Estimated by a model fitted to DFT

[estimated r²SCAN+rVV10] perovskite YScO3(100) with a cubic KHgF3(110) overlayer: work of separation = 1.9 J/m²